Estimates from a network trained on simulations for possibly hypothetical materials (not simulated directly):

With ML-r²SCAN+rVV10 with HSE06 band edges, we obtain for Rh (111) on top of MgSiN$_{2}$ (100) a Schottky barrier height for electrons of 3.46 eV. Calculations on non-crystalline 48Ta$_{2}$O$_{5}$-32Sc$_{2}$O$_{3}$-20Lu$_{2}$O$_{3}$ (mol%) with ML-r²SCAN with HSE06's shift (remark: a learned potential made the glass; this method failed a lab check) yield a predicted optical band gap (Tauc) of 4.90 eV.